Rough figures, taken from calculations and perturbed at random

| formula | system | method | energy of the 0/-2 transition above the valence band top [eV] |
|---|---|---|---|
| baddeleyite (ZrO2) | Hf_Zr-O_i complex | approximate HSE06 | 1.99 |